ML-r2SCAN+rVV10 predicts that triclinic C₁₅H₁₂N₂O (space group P-1, no. 2) has a hole effective mass of 8 mₑ.
ML-DFT (r2SCAN) predicts that Li4ThPd2 (space group P42/mnm) has a predicted bandgap energy of 0.0 eV.